Learned estimates of DFT results for possibly hypothetical materials (not first-principles results):

We ran ML-r²SCAN+D3 on Se44Ge24As20Te12 glass (remark: a learned potential made the glass) and found that its formation energy per atom is -0.06 eV atom⁻¹. When Te47S30Sb12Si11 glass is calculated with ML-r²SCAN+D3 (remark: a learned potential made the glass), the formation energy per atom is -0.16 eV atom⁻¹. When Se42Si24S24Ge10 glass is calculated with ML-r²SCAN+D3 (remark: a learned potential made the glass), the formation energy per atom is -0.40 eV atom⁻¹. When Si0.66Ti0.34O1.43N0.38 glass is calculated with ML-r²SCAN (remark: a learned potential made the glass), the formation energy per atom is -2.49 eV atom⁻¹. When amorphous Mg44La29Al27 oxide is calculated with ML-r²SCAN (remark: a learned potential made the glass), the formation energy per atom is -3.15 eV atom⁻¹. We ran ML-r²SCAN on Si0.62Al0.38O1.32N0.33 glass (remark: a learned potential made the glass) and found that its formation energy per atom is -2.54 eV atom⁻¹. We ran ML-r²SCAN on amorphous Si84Mg16 oxynitride with 20% N (remark: a learned potential made the glass) and found that its formation energy per atom is -2.47 eV atom⁻¹. When amorphous S89La11 oxide is calculated with ML-r²SCAN (remark: a learned potential made the glass), the formation energy per atom is -2.18 eV atom⁻¹. When amorphous Sr50As50 oxynitride with 17% N is calculated with ML-r²SCAN (remark: a learned potential made the glass), the formation energy per atom is -2.28 eV atom⁻¹. When amorphous Ge22Sb33S45 is calculated with ML-r²SCAN+D3 (remark: a learned potential made the glass), the formation energy per atom is -0.13 eV atom⁻¹. When Ta0.59Si0.26Y0.15O1.93N0.19 glass is calculated with ML-r²SCAN (remark: a learned potential made the glass), the formation energy per atom is -2.86 eV atom⁻¹. We ran ML-r²SCAN on Si0.86Ta0.09Sc0.05O1.3N0.48 glass (remark: a learned potential made the glass) and found that its formation energy per atom is -2.35 eV atom⁻¹.